Surrogate-model predictions

Crystal, Method, Remark, Ideal work of separation [J/m2]
P213 RhSi(111) on R-3m NaTmS2(0001), ML-r²SCAN+rVV10, this method failed a lab check: work of separation, 1.14
I4/mmm Dy2O2Te(103) on P-3m1 CaMg2As2(0001), ML-r²SCAN+rVV10, -, 0.88
I-43d Bi4Ge3O12(110) on Fm-3m RbI(110), ML-r²SCAN+rVV10, -, 0.62
trigonal Ta2C (0001)/orthorhombic Ag2BaSnSe4 (010) junction, ML-r²SCAN+rVV10, this method failed a lab check: work of separation, 2.49